Estimated by a model fitted to DFT

[ML-estimated r2SCAN+rVV10] LiCl(100) with a TaB2(0001) overlayer (remark: this method failed a lab check: work of separation): ideal work of separation = 0.37 J/m2
[ML-estimated r2SCAN+rVV10] tetragonal YSi2(103) with a CoSn2(110) overlayer: ideal work of separation = 1.75 J/m2
[ML-estimated r2SCAN+rVV10] F-43m BeTe(110) on P4/nmm SrTiN2(001): ideal work of separation = 0.46 J/m2
[ML-estimated r2SCAN+rVV10] TaIr3(111) with a TaB2(0001) overlayer: ideal work of separation = 5.99 J/m2
[ML-estimated r2SCAN+rVV10] CoSi2(111) with a tetragonal MoO2(101) overlayer: ideal work of separation = 2.08 J/m2
[ML-estimated r2SCAN+rVV10] CsPbF3(110) with a Sr2NBr(10-14) overlayer: ideal work of separation = 0.71 J/m2
[ML-estimated r2SCAN+rVV10] I-42d ZnSiAs2(100) on Fm-3m LiH(100): ideal work of separation = 0.26 J/m2
[ML-estimated r2SCAN+rVV10] TiO(20-1) with a TaS3(10-2) overlayer: ideal work of separation = 1.64 J/m2
[ML-estimated r2SCAN+rVV10] TaP(103) with a Ho(10-10) overlayer: ideal work of separation = 3.37 J/m2
[ML-estimated r2SCAN+rVV10] Nb2B3(010) with a hexagonal NbN(10-12) overlayer: ideal work of separation = 3.84 J/m2
[ML-estimated r2SCAN+rVV10] ZnFe2O4(111) with a PtS(110) overlayer: ideal work of separation = 1.4 J/m2
[ML-estimated r2SCAN+rVV10] Rh(111) on MoC(10−10) (tungsten carbide structure) (remark: this method has passed no lab check, and failed one on pairs that react): ideal work of separation = 5.17 J/m2
[ML-estimated r2SCAN+rVV10] hexagonal MoS2(0001) with a TiIr3(111) overlayer (remark: this method failed a lab check: work of separation): ideal work of separation = 1.93 J/m2
[ML-estimated r2SCAN+rVV10] Hf(0001)/La-terminated La2SiO5(010) stack (remark: this method failed a lab check: a work of adhesion's change between two substrates): ideal work of separation = 1.86 J/m2
[ML-estimated r2SCAN+rVV10] PtIn2(111) with a NbC(100) overlayer: ideal work of separation = 1.39 J/m2
[ML-estimated r2SCAN+rVV10] HfSe3(10-1) with a RbErO2(10-14) overlayer: ideal work of separation = 0.58 J/m2
[ML-estimated r2SCAN+rVV10] HfTe3(001) with a Cu(110) overlayer: ideal work of separation = 1.36 J/m2
[ML-estimated r2SCAN+rVV10] ZrSi(010) with a TiSi(110) overlayer: ideal work of separation = 2.31 J/m2
[ML-estimated r2SCAN+rVV10] WSi2(110) with a Ti3AlC(111) overlayer: ideal work of separation = 4.36 J/m2
[ML-estimated r2SCAN+rVV10] I4/mmm Bi2O2Te(103) on P63/mmc LaSeF(10-10): ideal work of separation = 0.45 J/m2
[ML-estimated r2SCAN+rVV10] Ir(001) on WO2(100) (tugarinovite structure) (remark: this method has passed no lab check, and failed one on pairs that react): ideal work of separation = 2.47 J/m2
[ML-estimated r2SCAN+rVV10] CoSn(20-21) with a Mg(10-10) overlayer: ideal work of separation = 1.84 J/m2
[ML-estimated r2SCAN+rVV10] V(110) on Hf-ended SrHfO3(010) (orthorhombic perovskite structure) (remark: this method failed a lab check: a work of adhesion's change between two substrates): ideal work of separation = 2.02 J/m2
[ML-estimated r2SCAN+rVV10] BaGeF6(10-10) with a RbAlF4(001) overlayer: ideal work of separation = 0.15 J/m2